compound; space group; case; functional; net magnetic moment change Δμ [μ_B]
NiPd₂; Pnnm, No. 58; V_Ni (q = 0) defect, Ni-rich conditions; ML-DFT-r2SCAN; -1.05